Estimates, from a fitted model

Columns: ML-estimated refractive index; ML-estimated Debye temperature θ_D [K]; ML-estimated highest optical phonon frequency [wavenumbers]; ML-estimated bulk modulus [gigapascals]
HgC2Sb2 = 3.23 185 998 34
Tl₃AsO₃ = 2.50 139 653 26
Cd₀.₆Mg₀.₄SiP₂ = 3.00 387 502 90
Cs₂SnBr₀.₃₆Cl₅.₆₄ [Fm3̄m, No. 225] = 1.68 132 316 10
(OH₄)₂SnCl₆ = 1.66 196 2553 11
AsH₄As₃ = 2.77 204 1727 12
NiBr₀.₀₄Cl₁.₉₆ = 1.93 229 356 25
RbDy₂Br₇ = 1.80 128 199 15
K3VF6 = 1.40 322 531 37
SrRuCr₂O₆ = 2.57 457 711 130
Cl₁₃Cs₃I₄ = 1.83 114 319 9
Na₂GdNb₃TeO₁₂ = 2.07 385 884 90
RbInGe₂O₆ [C2/c, No. 15] = 1.75 384 899 79
Cs₄CaZn₃F₁₂ = 1.50 277 492 45
In₂MoO₆ = 2.29 444 849 160
GeZr₃GaNO₁₂ = 2.03 475 1018 170
Fe₁.₀₅Mn₀.₀₁Ge₀.₇₆₈Si₀.₁₉₂H₆O₆ = 1.69 509 3023 69
Cu₃W₂H₂O₁₀ = 2.02 339 2092 75
NaMgCl₃ = 1.60 299 329 29
CsK₂TiF₆ = 1.42 274 531 34
BaSr2(PSe4)2 = 2.40 202 448 33
ZrAl₄Se₀.₈O₇.₂ = 1.88 602 874 140
Hg₃MoAs₆C₇ = 2.77 163 1456 27
CrGeSe₃ = 3.47 233 347 41